Rough figures, taken from calculations and perturbed at random.

Our approximate r²SCAN estimate of the GB segregation free energy for aluminum containing dissolved barium at 450 kelvin is -2.55 eV.
Note that the approximate r²SCAN GB segregation free energy for Si in Mo at 600 K is -0.78 eV.
In this work, the GB segregation free energy for ruthenium containing dissolved arsenic at 550 kelvin at the approximate r²SCAN level is about -1.02 eV.
For reference, the approximate r²SCAN GB segregation free energy for molybdenum containing dissolved barium at 650 kelvin is -2.26 eV.
The approximate r²SCAN GB segregation free energy for iridium containing dissolved magnesium at 850 kelvin is -0.5 eV.
